| Formula | Symmetry | Case | Functional | Remark | Result |
|---|---|---|---|---|---|
| InAs<sub>0.5625</sub>P<sub>0.4375</sub>/Al<sub>0.75</sub>Ga<sub>0.25</sub>As<sub>0.625</sub>Sb<sub>0.375</sub> interface, pseudomorphic on InP(001) | - | - | ML-HSE06 with spin–orbit coupling | this method failed a lab check | VBM of InAs<sub>0.5625</sub>P<sub>0.4375</sub> relative to Al<sub>0.75</sub>Ga<sub>0.25</sub>As<sub>0.625</sub>Sb<sub>0.375</sub> -0.1 eV |
| CaSr<sub>2</sub>MgO | P4/mmm | - | ML-r2SCAN+rVV10 | - | heat of formation -1.2 eV/atom |
| Pb<sub>2</sub>O<sub>3</sub> (lead sesquioxide) | P2/m | - | ML-r²SCAN | without LO-TO splitting | highest phonon wavenumber at q = 0 (without LO–TO splitting) 551 cm⁻¹ |
| amorphous In59Sn30Nb11 oxide | - | - | ML-r2SCAN+rVV10 | a learned potential made the glass | ρ 6.6 g/cm^3 |
| Zn2Si3O8 | P4332 | - | ML-r²SCAN | - | ε(0) 8 |
| Sr(111) on Ta-terminated ε-Fe2N-type Ta<sub>2</sub>N(10−11) | - | - | ML-r2SCAN+rVV10 | this method failed a lab check | work of separation 2.2 J/m^2 |
| TiCo6Al5 | Cmmm | - | ML-r²SCAN | - | incompressibility 179 GPa |
| Ta(110) on rock salt-type NaF(001) | - | - | ML-r2SCAN+rVV10 | this method failed a lab check | work of separation 0.4 J/m^2 |
| SrBOF3 | P21/c | - | ML-r²SCAN | - | effective mass (holes) 10 m_e |
| Ti<sub>3</sub>Al(0001) [P6<sub>3</sub>/mmc] covered by W(110) [Im-3m] | - | - | ML-r2SCAN+rVV10 | this method failed a lab check | work of separation 5.5 J/m^2 |
| Ir<sub>2</sub>Si contact on AlGaN<sub>2</sub>(000-1) | - | - | ML-r2SCAN with HSE06 band edges | this method failed a lab check | Schottky barrier height for electrons 1.5 eV |
| CdZn<sub>3</sub>Sb<sub>2</sub>Te<sub>3</sub> | P222<sub>1</sub> | substitutional Ta impurity at the Zn site (Ta<sub>Zn</sub>), in the growth that favours it most | ML-r2SCAN+rVV10 with HSE06 band edges | further charges may be stable | defect formation energy at mid-gap 2.8 eV |
| RhW electrode on a-ZrO<sub>2</sub>, with 4.5 interfacial O atoms per nm² | - | - | ML-r²SCAN | a learned potential made the glass | unrelaxed W<sub>ad</sub> 3.1 J/m^2 |
| C<sub>21</sub>H<sub>28</sub>N<sub>2</sub>O<sub>6</sub>(101) slab | P1 | - | ML-r2SCAN+rVV10 | - | VBM depth below vacuum 5.5 eV |
| Nb<sub>2</sub>Se(001) [C2/m] on SrN<sub>2</sub>O<sub>6</sub>(100) [Pa-3] | - | - | ML-r2SCAN+rVV10 with HSE06 band edges | this method failed a lab check | Schottky barrier height for electrons 0.7 eV |
| ErGa2 on InAlP2(001) | - | - | ML-r²SCAN | - | energy per unit interface area -0.1 J/m^2 |